Machine-learning estimates, not calculations

bulk hexagonal BN, nearest-neighbour configuration of a single B vacancy and the W_B substitutional defect
functional: ML-HSE06
remark: shallow levels aren't counted
transition level above valence band (0/-1): 3.37 eV

zinc-blende CdTe, Ba on Cd's site next to N on Te's site
functional: ML-HSE06
binding energy for E_F pinned at the conduction band's bottom: 0.54 eV

YOF (space group R-3m), Ta(Y) diffusing via V(Y) with charge -1, rhombohedral
functional: ML-r2SCAN
activation energy for migration: 3.45 eV

monoclinic ZrO2, single C interstitial with Hf at a site normally held by Zr as its nearest neighbour
functional: surrogate HSE06
Fermi-level-dependent binding energy at the conduction band's bottom: 0.07 eV

YF3 (space group Pnma), Co in interstitial configuration with charge +1, orthorhombic
functional: estimated r2SCAN
migration barrier: 1.34 eV

HfZrO4 (space group Pc), Al on Zr's site next to Ca on Hf's site, an ordered alloy
functional: ML-estimated HSE06
remark: shallow levels aren't counted
transition level above valence band (0/-1): 1.08 eV

bixbyite In2O3 (space group Ia-3), gallium at an indium site beside beryllium substituting for indium
functional: surrogate HSE06
binding energy (positive if they attract) (Be_In(+1) + Ga_In(0) → Be_In–Ga_In(+1)): 0.23 eV

zinc-blende GaP (space group F-43m), empty Ga lattice site next to an empty Ga lattice site
functional: ML-predicted HSE06
charge-neutral pair binding energy: 1.09 eV

zinc-blende ZnSe (space group F-43m), interstitial Cr next to W on the Zn sublattice
functional: ML-estimated HSE06
binding energy of the pair in charge state 0: 0.79 eV

InGaZnO4 (space group P2/m), Lu on the Ga site beside As substituting for O, an ordered alloy
functional: estimated HSE06
remark: shallow levels aren't counted
transition level below conduction band (+5/+3): 2.14 eV

2H-AlN, complex of Sc at an Al site and interstitial Cr
functional: surrogate HSE06
remark: shallow levels aren't counted
+3/+2 level, VBM-referenced: 0.46 eV

β-Si3N4, B on Si's site next to Zr on Si's site
functional: surrogate HSE06
remark: shallow levels aren't counted
-2/-3 level below the conduction band minimum: 0.19 eV

2H-MoS2 (space group P63/mmc), Sn on the Mo sublattice paired with the P_S substitutional defect at nearest-neighbour distance
functional: estimated HSE06
binding energy (positive if they attract) (Fermi level at mid-gap): -0.23 eV

zircon, ZrSiO4, complex of S occupying one O site and one Re atom in place of a host Si atom at nearest-neighbour separation
functional: estimated HSE06
binding energy evaluated at mid-gap: 0.55 eV

β-Ga2O3, nearest-neighbour configuration of an extra Cr atom between lattice sites and a single Mo atom replacing Ga
functional: surrogate HSE06
association energy for Mo_Ga(0) + Cr_i(+1) → Mo_Ga–Cr_i(+1): 0.45 eV

MgO (space group Fm-3m), complex of a H atom at an interstitial site and a H interstitial
functional: surrogate HSE06
remark: shallow levels aren't counted
energy of the 0/-2 transition above the valence band top: 5.98 eV

SiC (space group P63mc), migration of interstitial As, 4H, charge +2
functional: estimated HSE06
migration barrier: 2.31 eV

Sc2O3 (space group Ia-3), Co migration by the interstitial mechanism, bixbyite, charge +2
functional: ML-r2SCAN
migration barrier: 1.69 eV

rutile GeO2, complex of silver replacing a germanium atom and an extra, interstitial cobalt atom
functional: ML-HSE06
neutral complex dissociation energy: 6.41 eV

wurtzite ZnO (space group P63mc), substitutional Hf on the Zn site next to the Cu-on-Zn substitution
functional: estimated HSE06
remark: shallow levels aren't counted
transition level above valence band (+2/+1): 1.87 eV

rutile (TiO2), single Sr atom replacing Ti and the F_O substitutional defect on neighbouring sites
functional: ML-estimated HSE06
binding energy for F_O(+1) + Sr_Ti(0) → F_O–Sr_Ti(+1): 0.4 eV

o-HfO2 (space group Pca2_1), interstitial vanadium atom paired with a zirconium-on-hafnium substitution
functional: ML-predicted HSE06
binding energy for Zr_Hf⁰ + vanadium_i⁺² ⇌ (Zr_Hf–vanadium_i)⁺² (isolated defects minus complex): 0.04 eV

In0.5Ga0.5As, with In and Ga in alternate (001) planes (the real alloy is mostly random), nearest-neighbour pair of substitutional Ge on the Ga site and substitutional Sc on the In site
functional: ML-predicted HSE06
neutral binding energy: -0.02 eV

α-Al2O3, Te_O-Zn_Al pair
functional: estimated HSE06
neutral complex dissociation energy: 2.22 eV